Surrogate-model predictions for known or invented materials (not calculations)

With ML-DFT (r2SCAN), we obtain for Hf5SnSb4Pt (space group Pm) a states at Fermi level of 0.42 per eV per atom. Calculations on the copper beryllium nickel oxide CuBe14NiO16 (space group P4/mmm) with ML-r2SCAN+U yield an electron density of states mass of 9 m_e. Calculations on Ba4Ca2Y3AuN2 (space group Cmcm) with ML-r2SCAN+rVV10 yield an interband ε2 (0.75 eV) of 29. With ML-r2SCAN+rVV10 with HSE06 band edges, we obtain for Hg on Al's site in Hg3Al2Se6 (space group R3) (in the growth that favours it most) (remark: further charges may be stable) a formation energy with Fermi level at valence band top (charge 0) of 1.0 eV. With ML-DFT (r2SCAN), we obtain for intermetallic Sc3Pd4Au (space group Pmmm) a universal anisotropy index of 1.0. Calculations on intermetallic Sr2Pt5Zn3 (space group Ibam) with ML-DFT (r2SCAN) yield a resistivity times mean free path along worst axis of 33 ×10⁻¹⁶ Ω m². Calculations on NaMoO2(AsO4) (space group Pnma) (T = 300 K) with ML-DFT (r2SCAN) yield a median free path (heat carriers) of 8 nm. With ML-DFT (r2SCAN), we obtain for intermetallic InGa4Bi (space group F-43m) an interband ε2 (0.5 eV) of 230.